According to ML-DFT (r2SCAN), Li$_{2}$GdYF$_{8}$ [I-4] has a CBM effective mass of 47 mₑ.